Estimated by a model fitted to DFT

Q: What does ML-estimated HSE give for the complex formed by an indium vacancy and a chlorine-on-arsenic substitution in CuAu-type In0.5Ga0.5As (ordered alloy structure)?
A: The binding energy of the complex (energy released on pairing) for neutral pair from neutral constituents is 2.72 eV.